Estimated by a model fitted to DFT

estimated HSE06 gives Ta on Zn's site next to interstitial F in ZnTe in F-43m a binding energy (positive if they attract) (Ta_Zn(+1) + F_i(-1) → Ta_Zn–F_i(0)) of 0.59 eV.
ML-estimated HSE06 predicts that the Ti_Ga-Ti_Ga complex in β-gallium sesquioxide in C2/m, No. 12 has a binding energy (positive if they attract) (Fermi level at the conduction band's bottom) of 0 eV.